amorphous Co50Fe28Nb22 (at.%) / ML-r2SCAN (remark: a learned potential made the glass; the modulus is about 15% above a fully relaxed glass's) / Young's modulus of elasticity 153 GPa
amorphous Ti62Nb38 oxide / ML-r²SCAN+rVV10 (remark: a learned potential made the glass) / Young's modulus of elasticity 99 GPa
amorphous Hf10As18Te14Se58 (at.%) / ML-r²SCAN+rVV10 (remark: a learned potential made the glass) / Young's modulus of elasticity 19.2 GPa
amorphous Al46Si44Y10 oxynitride with 41% N / ML-r²SCAN+rVV10 (remark: a learned potential made the glass) / Young's modulus of elasticity 161 GPa
amorphous (HfO2)0.758(Al2O3)0.217(Ta2O5)0.025 / ML-r²SCAN+rVV10 (remark: a learned potential made the glass) / Young's modulus of elasticity 153 GPa
amorphous Co60Y14Si12B14 (at.%) / ML-r2SCAN (remark: a learned potential made the glass; the modulus is about 15% above a fully relaxed glass's) / Young's modulus of elasticity 131 GPa
amorphous Al11Se89 / ML-r²SCAN+rVV10 (remark: a learned potential made the glass) / Young's modulus of elasticity 14.1 GPa
amorphous Y79Zr21 oxide / ML-r²SCAN+rVV10 (remark: a learned potential made the glass) / Young's modulus of elasticity 119 GPa